* Bi2Fe3C8O8 (No. 13): ML-r2SCAN+U hole mass 7.4 m_e